Estimates, from a fitted model

# ML-estimated band gap [eV]; ML-estimated volume per atom [Å^3]; ML-estimated hardness [GPa]
KGe2F7 is 6.20 15.32 2.24
Ho5GaS9 is 2.69 22.0 4.23
GaN0.6P0.4 is 2.07 14.62 12.7
GeNiN2 is 1.83 10.12 13.2
Ga1.2Sb0.8Se0.3 is 0.77 26.9 4.06
Zn0.8Be0.2S is 4.02 18.58 3.01
KNa0.12Li5.88TaO6 is 5.16 10.19 4.63
Si0.94Pd0.06 is 0.63 17.92 8.7
Y4S3O4 is 2.79 16.90 5.9
SrTi2H2O6 is 3.52 10.85 5.7
Ba5HgGeSe6S2 is 2.17 29.9 2.05
LiFe3(ClO2)2 is 2.00 14.48 3.09
CuIn0.4Ga0.6Se2 is 1.32 22.8 2.78
Na3Li19Si2Hg3O18 is 3.93 10.55 3.46
Ag2RuH2(SeO3)2 is 2.15 12.92 2.79
Cd3P1.96As0.04 is 0.57 23.4 2.14
Ce0.8La0.2FeSbO is 0.10 19.10 4.36
MgO0.5Se1.5H2 is 3.67 17.17 1.33
CsIn2Te4Ag is 1.10 36.7 1.14
Yb6TeS12 is 1.65 21.9 3.54
K6CdTe3.6Se0.4 (P63mc, hexagonal) is 2.44 39.2 0.66
Ca3Lu2(PO4)4 is 7.46 12.09 6.1
Li2Ga2GeTe0.3S5.7 is 3.28 21.5 3.37
Cs2Sn0.93Ga0.07I5.97 is 1.20 44.4 0.66